Surrogate-model predictions

At the ML-HSE06 level, the P_O-Sr_Hf associate in ordered Hf0.5Zr0.5O2 in Pc, No. 7 (an ordered alloy) (remark: shallow levels aren't counted) shows a charge-state transition level (-/+) under the CBM of 2.71 eV.
According to ML-estimated HSE06, Al on Si's site next to interstitial F in 4H-SiC in P63mc has a binding energy E_b (> 0 is attractive) for Fermi level in the middle of the gap of -0.22 eV.
At the estimated HSE06 level, the O_i-O_i associate in diamond-cubic Ge shows a binding energy E_b (> 0 is attractive) for (O_i-O_i)^{×} from O_i^{×} + O_i^{×} of 0.6 eV.
At the ML-predicted r²SCAN level, Pd migration by the interstitial mechanism in ZnTe in F-43m (zinc-blende, charge +1) shows a migration barrier of 0.32 eV.
At the ML-estimated HSE06 level, the La_Ti-V_O associate in anatase TiO2 in I41/amd, No. 141 shows a binding energy E_b (> 0 is attractive) for (La_Ti-V_O)^{•} from La_Ti′ + V_O^{••} of 0.36 eV.
According to estimated HSE06, Sn on W's site next to W on Se's site in 2H-WSe2 in P63/mmc (remark: shallow levels aren't counted) has a charge-state transition level (-/0) referenced to the VBM of 0.29 eV.
According to ML-estimated HSE06, the Ag_Zr-Be_i associate in monoclinic ZrO2 (remark: shallow levels aren't counted) has a charge-state transition level (2+/3+) referenced to the VBM of 0.01 eV.
At the ML-predicted HSE06 level, Mg on C's site next to interstitial Na in C in Fd-3m shows a binding energy E_b (> 0 is attractive) for (Mg_C-Na_i)^{×} from Mg_C′ + Na_i^{•} of 2.76 eV.
At the surrogate HSE06 level, Li on Sc's site next to Nb on Sc's site in cubic Sc2O3 in Ia-3 shows a binding energy E_b (> 0 is attractive) for Fermi level at the conduction band minimum of -0.13 eV.
At the surrogate HSE06 level, Be on Hf's site next to Si on O's site in monoclinic HfO2 in P21/c (remark: shallow levels aren't counted) shows a charge-state transition level (4+/6+) under the CBM of 4.98 eV.
According to surrogate r²SCAN, Pd hopping between interstitial positions in YF3 in Pnma, No. 62 (orthorhombic, neutral) has a migration barrier of 0.8 eV.
According to surrogate HSE06, the Si_Ge-Li_i associate in quartz-type GeO2 has a binding energy E_b (> 0 is attractive) for Fermi level in the middle of the gap of -0.06 eV.